1. CrNbB₄ (312) surface (Pmmm): ML-r2SCAN surface energy 2.4 J/m²